Neural-network predictions:

trigonal AgScP<sub>2</sub>Se<sub>6</sub> (P-31c), N<sub>Se</sub> center
functional: ML-HSE06
remark: further charges may be stable
(0/-) level relative to the valence band maximum: 0.31 eV

a-Bi<sub>2</sub>O<sub>3</sub>-SiO<sub>2</sub> (molar ratio 49.3:50.7)
functional: ML-r²SCAN+rVV10
remark: a learned potential made the glass
modulus of elasticity in tension: 52.8 GPa